Al₂Ti₆O (#164) was studied in ML-DFT (r2SCAN), where its shear modulus equals 65 GPa. Within ML-HSE06 + spin-orbit coupling, the interface of HgTe with InAlSb (81.25% In), pseudomorphic on Zn₀.₆₂₅Cd₀.₃₇₅Se(001) (remark: this method failed a lab check) is found to have a valence band offset ΔE_v (positive if lower in In₀.₈₁₂₅Al₀.₁₈₇₅Sb) of -0.20 eV. Co₂Ca₄BaN₄ (#130) was studied in ML-DFT (r2SCAN) (remark: without LO-TO splitting), where its ω_max(Γ) equals 727 cm^-1. WCuRb₂Cl₂F₅ (#160) was studied in ML-r2SCAN+U (remark: without LO-TO splitting), where its ω_max(Γ) equals 566 cm^-1.